# Estimates from a network trained on simulations (not first-principles results)

[an ML model of a dielectric-dependent hybrid with spin–orbit coupling] junction between Ca₀.₅Pb₀.₅GeO₃ and BaTiO₃, pseudomorphic on LaGaO₃(001) (remark: this method failed a lab check): valence band offset Ev(Ca₀.₅Pb₀.₅GeO₃) − Ev(BaTiO₃) = 0.7 eV
[an ML model of a dielectric-dependent hybrid with spin–orbit coupling] junction between KTaO₃ and La₀.₅Y₀.₅ScO₃, pseudomorphic on PbTiO₃(001) (remark: this method failed a lab check): valence band offset Ev(KTaO₃) − Ev(La₀.₅Y₀.₅ScO₃) = -0.2 eV
[an ML model of a dielectric-dependent hybrid with spin–orbit coupling] junction between BaHf₀.₅Ge₀.₅O₃ and LaAlO₃, pseudomorphic on SrTiO₃(001) (remark: this method failed a lab check): valence band offset Ev(BaHf₀.₅Ge₀.₅O₃) − Ev(LaAlO₃) = -0.4 eV
[an ML model of a dielectric-dependent hybrid with spin–orbit coupling] junction between β-(Al₀.₆₂₅Ga₀.₃₇₅)₂O₃ and β-(Lu₀.₂₅Ga₀.₇₅)₂O₃, pseudomorphic on β-In₀.₂₅Ga₁.₇₅O₃(010) (remark: this method failed a lab check): valence band offset Ev(β-Al₁.₂₅Ga₀.₇₅O₃) − Ev(β-Lu₀.₅Ga₁.₅O₃) = -0.2 eV